Neither calculated nor measured, every value below is a machine-learned model's estimate of what the named method would find. Some random noise has been added.

Based on ML-estimated HSE06, the defect-defect binding energy for the 1NN complex of an added Al atom on top of the layer with F occupying one Mo site in monolayer MoTe$_{2}$ (remark: all defects neutral) is estimated at 3.2 eV.
This section concerns the complex formed by substitutional Li on the Zn site and the Ta interstitial (Li_Zn–Ta_i) in ZnTe, whose binding energy of the complex for neutral defects (positive means attraction) in ML-estimated HSE06 is 2.6 eV.
Checked the ML-estimated HSE06 binding energy (positive if they attract) (between neutral defects) for the W_{Ge}–Cu_{i} complex in zinc-blende Si0.5Ge0.5 (F-43m, long-range-ordered alloy) and got about 2.3 eV.
Entry for an interstitial Ni atom at the junction of CoSi$_{2}$ (fluorite type) and Ge(110) (remark: an idealized interface): ML-estimated r2SCAN energy of segregation (dopant at the optimal interface site minus dopant in the semiconductor) = about -1.1 eV.
The table lists the ML-estimated HSE06 complex binding energy (positive means attraction) for neutral pair from neutral constituents for a complex of a Cl interstitial defect and a Se substitutional (Cl_i–Se_Si) in silicon-I as 1.2 eV.
The ML-estimated HSE06 number for the association energy for neutral defects (positive = bound) of the Cu_i–O_i complex in HfSiO4 (I41/amd, no. 141) is 3.1 eV.
